Surrogate-model predictions

With ML-estimated HSE06, we obtain for N on O's site next to interstitial Fe in monoclinic HfO2 an energy lowering upon pairing, N_O(-1) + Fe_i(+1) → N_O–Fe_i(0) of 0.58 eV.
With ML-estimated HSE06, we obtain for Ga on Zr's site next to In on Zr's site in monoclinic ZrO2 a fixed-charge binding energy (q = 0) of 1.36 eV.